Estimates, from a fitted model

# ML-estimated modulus of elasticity [GPa]; ML-estimated formation enthalpy [eV atom⁻¹]; ML-estimated mean atomic volume [Å^3]; ML-estimated total thermal conductivity [W/(m K)]
CrFe2B4 388, -0.36, 7.98, 22.1
Er3.5Ca1.5Ge4 116, -0.87, 23.3, 8.4
Zn2GaVO6 124, -2.10, 11.45, 2.65
TaSi 295, -0.51, 15.13, 25.3
Sr3Li10Zn2Ge5 72, -0.46, 19.51, 1.96
Pr2Si6Er2Dy2O21 157, -3.54, 13.03, 2.20
Hf0.6Nb0.4B2 (P6/mmm) 554, -0.97, 9.43, 94
Fe0.22Ta0.066Nb0.264Al0.45 251, -0.40, 14.88, 6.6